At the ML-r2SCAN+rVV10 shifted to the HSE06 gap level, Ba₃InSb₃ [R-3m] shows an estimated absorption onset relative to the band gap of 0.295 eV. At the ML-r2SCAN+U shifted to the HSE06 gap level, CsTl₂Ni₂F₇ [I4/mmm] shows an estimated absorption onset relative to the band gap of 0.094 eV. At the ML-r2SCAN shifted to the HSE06 gap level, Ca₂CdHfS₅ [Cmc2₁] shows an estimated absorption onset relative to the band gap of 0.420 eV. According to ML-r2SCAN shifted to the HSE06 gap, Ba₂TbZrTiFeO₁₂ [P-1] (remark: 4f levels left out) has an estimated absorption onset relative to the band gap of 0.060 eV.